Note: every value here is a machine-learned estimate of the named method's result; none was calculated or measured. Some random noise has been added.

This section concerns θ-Al2O3 with the H interstitial sitting right next to one S atom in an interstitial position (remark: all defects neutral), whose pairwise binding energy in estimated HSE06 is 3.1 eV.
System: substitutional W on the Sc site and one Hf atom in place of a host Sc atom side by side in Sc2O3 (Ia-3); functional: estimated HSE06; binding energy (energy released when two neutral defects form a neutral pair): -0.3 eV.
The estimated HSE06 data give the defect-defect binding energy for one Co atom in an interstitial position as a nearest neighbour of a single Ru interstitial in C (remark: all defects neutral) as 4.2 eV.
The estimated HSE06 prediction for the binding energy (drop in energy from two distant neutral defects to one neutral pair) of Te on the S sublattice directly beside an added Co atom on top of the layer in monolayer WS2 is 0.64 eV.
For Ta on the Zn sublattice in the first coordination shell of one Br atom in place of a host Se atom in zinc-blende ZnSe, the estimated HSE06 pairing energy (isolated neutral defects minus neutral pair, positive if bound) is about 0.22 eV.
Estimated HSE06 predicts the binding energy (drop in energy from two distant neutral defects to one neutral pair) for the Cu adatom next to substitutional S on the Mo site in monolayer MoTe2 to be 2.2 eV.
Modelling the nearest-neighbour configuration of Cu at an interstitial site and one Mn atom in an interstitial position in zinc-blende ZnSe (remark: all defects neutral) with estimated HSE06, one finds that the defect-pair binding energy is about 0.8 eV.
Within the estimated HSE06 approximation, the binding energy (cost of moving the two defects far apart, all species neutral) for an adsorbed H atom with the Pt_W substitutional defect as its nearest neighbour in monolayer WSe2 takes the value about 1.9 eV.
Turning to HfSiO4 (I41/amd) with interstitial N sitting right next to the Na_Si substitutional defect (remark: all defects neutral), the estimated HSE06 pairwise binding energy amounts to 5.2 eV.
